Crystal  Symmetry  Method  Hole mass [m_e]
HfTa2O7  Ima2  ML-r2SCAN+rVV10  3.06